Estimates, from a fitted model

Columns: ML-estimated highest optical phonon frequency [cm-1]; ML-estimated Debye temperature [K]; ML-estimated bulk modulus B [GPa]
Tb₆CeMn₆FeO₂₄ | 708 490 187
Zn$_{3}$SeO$_{6}$ | 867 367 96
K$_{2}$Li$_{4}$WO$_{6}$ | 840 381 52
Mn0.4Fe0.6O | 445 451 141
Eu3W(FO2)3 | 794 347 122
TiFeSbSrO$_{6}$ | 766 494 160
BaReF9 (P63/mmc) | 801 216 25.9
Nd$_{6}$Mn$_{4}$Ni$_{3}$I$_{2}$O$_{24}$ | 705 406 143
ZrPdIn | 210 281 132
Ca$_{11}$Hf$_{2}$N$_{10}$ | 655 433 91
BaMg$_{2}$As$_{2}$ | 272 318 44.8
Ti$_{3}$I$_{2}$Cl$_{3}$ | 354 183 21.5
BaSi4O9 | 1143 605 124
CsCr$_{4}$AlO$_{14}$ | 1057 296 26.8
SSi$_{2}$ | 556 408 39.0
Sb$_{2}$Mo$_{6}$O$_{21}$ | 1001 310 44.0